Rough figures, taken from calculations and perturbed at random

Within approximate HSE06, the N–Cu complex (N_O–Cu_i) in quartz (SiO2) (space group P3_221, No. 154) is found to have a (+/0) charge transition level above the VBM of 2.75 eV. The N–vacancy complex (NO–VO) in hafnon (HfSiO4) was studied in approximate HSE06 (remark: the host may rearrange around N_O–v_O(+7); N_O–v_O(+7) may not be converged; the host may rearrange around N_O–v_O(+6); N_O–v_O(+6) may not be converged), where its (7+/6+) charge transition level above the VBM equals -0.01 eV.